Rough figures, taken from calculations and perturbed at random

Calculations on Li on Ga's site next to O on N's site in wurtzite GaN [P63mc] with approximate HSE06 yield a pair binding energy for Li<sub>Ga</sub>[-] + O<sub>N</sub>[+] -> (Li<sub>Ga</sub>–O<sub>N</sub>)[0] (energy cost of separating the pair) of 1.13 eV.